Estimated by a model fitted to DFT

Q: What does ML-HSE06 give for As substituting for Al adjacent to substitutional Se on the O site in sapphire (Al2O3) (remark: shallow levels aren't counted)?
A: The E(+1/0) − E_VBM is 3.94 eV.

Q: What does ML-estimated HSE06 give for C in place of one La atom paired with P in place of one La atom in hexagonal La2O3 (P-3m1)?
A: The binding energy (positive if they attract) (Fermi level at mid-gap) is 0.98 eV.